# Output of a DFT surrogate for materials that may not exist

tetragonal CaMoO4(001)/hexagonal NbAu2(11-20) by ML-r2SCAN+rVV10 (remark: this method failed a lab check) -> W_sep 1.55 J/m2
anosovite-type Ta3N5(001)/cubic BaF2(110) by ML-r2SCAN+rVV10 (remark: this method failed a lab check) -> W_sep 1.13 J/m2
cubic ScSe(100)/orthorhombic KO(110), coincidence cell 4 by ML-r2SCAN+rVV10 (remark: this method failed a lab check) -> W_sep 1.11 J/m2
Pnma LaLuO3(100) on I-42d ZnSnP2(100) by ML-r2SCAN+rVV10 (remark: this method failed a lab check) -> W_sep 0.95 J/m2
hexagonal Mg(0001)/tetragonal ZnF2(100) by ML-r2SCAN+rVV10 (remark: this method failed a lab check) -> W_sep 1.50 J/m2
P63/mmc Mg(10-11) on F-43m TbNiSb(110) by ML-r2SCAN+rVV10 (remark: this method failed a lab check) -> W_sep 1.61 J/m2
P63/mmc Ti2AlC(0001) on Fm-3m Rh(100) by ML-r2SCAN+rVV10 (remark: this method failed a lab check) -> W_sep 6.34 J/m2
P4/nmm LaOCl(001) on I-42d CuGaSe2(101) by ML-r2SCAN+rVV10 (remark: this method failed a lab check) -> W_sep 0.20 J/m2
Pnma SrTa2O6(100) on P212121 BaSiO3(001) by ML-r2SCAN+rVV10 (remark: this method failed a lab check) -> W_sep 0.99 J/m2
cubic TaIr3(100)/orthorhombic PbCl2(100) by ML-r2SCAN+rVV10 (remark: this method failed a lab check) -> W_sep 1.54 J/m2
orthorhombic ZnAs(001)/orthorhombic Sr2Si(001) by ML-r2SCAN+rVV10 (remark: this method failed a lab check) -> W_sep 1.29 J/m2
orthorhombic CuSbS2(001)/monoclinic La2Si2O7(001), coincidence cell 3 by ML-r2SCAN+rVV10 (remark: this method failed a lab check) -> W_sep 0.64 J/m2